Estimates from a network trained on simulations (not simulated directly)

## YPd2Ga2 (P4/nmm)
ML-r2SCAN meta-GGA results
average elastic wave velocity v_m: 1.81 km/s

## Cs4AuI2Br (#10)
ML-r2SCAN+rVV10 shifted to the HSE06 gap results
absorption coefficient at 589 nm from direct transitions: 0.0 per μm